# Predictions of a model fitted to DFT for real and hypothetical materials (not simulated directly)

We ran ML-HSE06 on a (101)-oriented Ag1 Cd2 Ga1 Se4 surface (space group No. 121) (from the bulk band edges) and found that its electron affinity (EA) is 4.63 eV.
We ran ML-HSE06 on a (011)-oriented F2 Mg2 S3 Sn1 surface (space group No. 62) (from the bulk band edges) and found that its electron affinity (EA) is 3.85 eV.
We ran ML-HSE06 on the (110) surface of TlCl2 (space group I41/a) (from the bulk band edges) and found that its electron affinity (EA) is 4.87 eV.
We ran ML-HSE06 on a (100)-oriented B2 Bi4 Mn1 O10 surface (space group No. 14) (from the bulk band edges) and found that its electron affinity (EA) is 2.19 eV.
We ran ML-HSE06 on a (10-3)-oriented N6 Ta3 Y1 surface (space group No. 11) (from the bulk band edges) and found that its electron affinity (EA) is 4.43 eV.
We ran ML-HSE06 on a (331)-oriented Hf1 Mo2 O4 surface (space group No. 227) (from the bulk band edges) and found that its electron affinity (EA) is 2.20 eV.
When a (001)-oriented Ba1 Cd2 P2 surface (space group No. 139) (from the bulk band edges) is calculated with ML-r2SCAN, the electron affinity (EA) is 1.51 eV.
We ran ML-r2SCAN on a (102)-oriented Ag2 Mg1 S4 Sn1 surface (space group No. 121) (from the bulk band edges) and found that its electron affinity (EA) is 5.00 eV.
We ran ML-r²SCAN+U on a (110)-oriented Bi1 Co1 O4 surface (space group No. 109) (from the bulk band edges) and found that its electron affinity (EA) is 7.29 eV.
We ran ML-HSE06 on a (001)-oriented Gd1 Na1 O2 surface (space group No. 141) (from the bulk band edges) and found that its electron affinity (EA) is -0.26 eV.
We ran ML-r²SCAN+U on the (110) surface of AlMoF6 (space group Fm-3m) (from the bulk band edges) and found that its electron affinity (EA) is 3.91 eV.
We ran ML-r²SCAN+rVV10 on the (100) surface of Zn4SeS3 (space group Pmn21) (from the bulk band edges) and found that its electron affinity (EA) is 3.70 eV.
We ran ML-r²SCAN+U on a (100)-oriented Ge1 O3 Tm1 surface (space group No. 62) (from the bulk band edges) (remark: 4f levels left out) and found that its electron affinity (EA) is 2.41 eV.
We ran ML-r2SCAN on the (001) surface of Ca2PbO4 (space group I4/mmm) (from the bulk band edges) and found that its electron affinity (EA) is 3.78 eV.
We ran ML-r2SCAN on a (10-1)-oriented Ba1 Cu1 O1 Sb1 Se2 surface (space group No. 11) (from the bulk band edges) and found that its electron affinity (EA) is 3.15 eV.
We ran ML-HSE06 on a (011)-oriented Ca3 Fe4 Nb6 O24 surface (space group No. 2) (from the bulk band edges) and found that its electron affinity (EA) is 4.31 eV.
When a (310)-oriented As8 Ca3 P4 Si6 Zn3 surface (space group No. 15) (from the bulk band edges) is calculated with ML-HSE06, the electron affinity (EA) is 3.51 eV.
When the (101) surface of LaGaO3 (space group Pnma) (from the bulk band edges) is calculated with ML-r2SCAN, the electron affinity (EA) is 1.20 eV.
We ran ML-HSE06 on the (10-1) surface of As2BaMnO6 (space group P21/c) (from the bulk band edges) and found that its electron affinity (EA) is 1.30 eV.
We ran ML-r²SCAN+rVV10 on the (01-18) surface of Mg3ZnCd4Se6S2 (space group R3m) (from the bulk band edges) and found that its electron affinity (EA) is 4.38 eV.
We ran ML-r2SCAN on a (01-11)-oriented Bi6 O11 Sn3 surface (space group No. 164) (from the bulk band edges) and found that its electron affinity (EA) is 3.13 eV.
When a (110)-oriented As2 Ba2 S6 Zn1 surface (space group No. 102) (from the bulk band edges) is calculated with ML-r2SCAN, the electron affinity (EA) is 3.37 eV.
When a (110)-oriented Bi1 Rb3 S3 surface (space group No. 198) (from the bulk band edges) is calculated with ML-HSE06, the electron affinity (EA) is 1.63 eV.
When a (001)-oriented O4 Sc1 Ta1 surface (space group No. 88) (from the bulk band edges) is calculated with ML-r2SCAN, the electron affinity (EA) is 3.49 eV.
When a (001)-oriented Ba2 O4 Ti1 surface (space group No. 139) (from the bulk band edges) is calculated with ML-r2SCAN, the electron affinity (EA) is 0.86 eV.
We ran ML-r2SCAN on the (101) surface of MgZn2O3 (space group Cc) (from the bulk band edges) and found that its electron affinity (EA) is 3.97 eV.
We ran ML-r²SCAN+rVV10 on a (11-1)-oriented Au1 Cs2 Se4 surface (space group No. 12) (from the bulk band edges) and found that its electron affinity (EA) is 3.12 eV.
We ran ML-HSE06 on a (001)-oriented Cs1 F1 Hg1 S1 surface (space group No. 51) (from the bulk band edges) and found that its electron affinity (EA) is 2.15 eV.
We ran ML-r²SCAN+rVV10 on a (001)-oriented Ag1 In1 Mg2 Se4 surface (space group No. 11) (from the bulk band edges) and found that its electron affinity (EA) is 4.65 eV.
We ran ML-r²SCAN+rVV10 on a (101)-oriented Ga4 Sb2 Sn1 Te1 surface (space group No. 121) (from the bulk band edges) and found that its electron affinity (EA) is 4.17 eV.
When a (113)-oriented K2 Mn2 O12 S3 surface (space group No. 12) (from the bulk band edges) is calculated with ML-r2SCAN, the electron affinity (EA) is 1.65 eV.
When a (010)-oriented Cd10 Nb2 Pd3 Se16 Te2 surface (space group No. 55) (from the bulk band edges) is calculated with ML-r2SCAN, the electron affinity (EA) is 4.85 eV.